| Compound | Symmetry | Method | Density of states at the Fermi level [per eV per atom] |
|---|---|---|---|
| Cu4SnGe | Cmcm | ML-PBEsol | 0.323 |